Note: every value here is a machine-learned estimate of the named method's result; none was calculated or measured. Some random noise has been added.

Note on a layer of NiAl(110) on a substrate of tungsten carbide-type MoC(10-10) with C impurities at 1.4e15 cm⁻² sandwiched between them (remark: not checked against measurements): film-substrate work of separation (including relaxation, with the impurity remaining on the surface where it is more stable) with ML-predicted r2SCAN is 1.8 J/m².
The short answer is that the ML-predicted r2SCAN+rVV10 relaxed film-substrate work of separation for Nb(110) on zircon-type HfSiO4(101) with 9.7 Cl atoms per square nanometre between them (remark: this method failed a lab check: a work of adhesion's change between two substrates) is 0.8 J/m².
The entry for a single S atom replacing Si at the boundary between Si(001) and a film of TaRh3 (remark: an idealized interface) records the ML-predicted r2SCAN segregation energy as about -1.9 eV.
The value we adopt for the ML-predicted HSE06 binding energy (drop in energy from two distant neutral defects to one neutral pair) of Zn on the B sublattice and Re substituting for B side by side in cubic BN is 1.4 eV.
